Approximate values: calculated results with some random noise added.

This section concerns F on O's site next to Ga on Zr's site in monoclinic ZrO2 (P21/c), whose binding energy (positive if they attract) (Fermi level at the conduction band's bottom) in approximate HSE06 hybrid DFT is 0.93 eV.
Method: approximate HSE06 hybrid DFT; property: segregation energy (from the interior of Si0.5Ge0.5); structure: the Si0.5Ge0.5/Si(001) heterojunction with Ga on an interfacial Ge or Si site (1.69×10¹⁴ per cm²) (remark: the alloy is an ordered stand-in); value: -0.04 eV.
In this work, the migration barrier (in all three dimensions) for migration of the N interstitial in rock-salt MgO (#225, -1 charge state) at the approximate HSE06 hybrid DFT level is 1.07 eV.
As for a Hf dopant on a Si site next to a Cu interstitial defect (Hf_Si–Cu_i) in alpha-quartz O2Si, the binding energy (positive if they attract) (Fermi level at the valence band's top) with approximate HSE06 hybrid DFT comes out at 0.53 eV.
Approximate HSE06 with spin–orbit coupling predicts the segregation energy from the bulk for Ga for Si in plane 3 (site 1, with 1 Ge and 3 Si as neighbours) at a contact of amorphous Ti0.50(Si,Ge)0.50 on Si0.5Ge0.5, sample 13 to be -0.13 eV.
For the segregation energy (from the interior of GaAs) of substitutional Zn on the Ga or In site at the In0.25Ga0.75As/GaAs(001) heterointerface (1.56×10¹⁴ per cm²), approximate r2SCAN meta-GGA yields about -0.2 eV.
What does approximate HSE06 hybrid DFT give for the binding energy (positive if they attract) (between neutral defects) of a substitutional C dopant next to a substitutional Sb dopant (C_Ge–Sb_Ge) in Ge-I? 0.18 eV.
Approximate HSE06 hybrid DFT | the O vacancy next to the O vacancy (V_O–V_O) in cassiterite (O2Sn) (remark: at or just beyond a band edge in HSE06) | transition level above valence band (+2/+1) | 2.70 eV
If you need the work of separation for Fm-3m NdSe(100) on I41/amd TaBO4(110) (remark: this method failed a lab check: work of separation), approximate r²SCAN+rVV10 gives 1.6 J/m².
Our approximate HSE06 hybrid DFT estimate of the binding energy (positive if they attract) (between neutral defects) for the Ga vacancy next to a F interstitial defect (V_Ga–F_i) in wurtzite GaN (remark: v_Ga–F_i(0) can rearrange into a lower defect; v_Ga–F_i can rearrange into a lower defect; F_i can rearrange into a lower defect) is 3.30 eV.
The approximate r²SCAN+rVV10 with HSE06 band edges value of the valence offset (film less substrate) for Pnma Ca3AsN(110) on P-3m1 Pd3P2S8(0001) is about 1.2 eV.
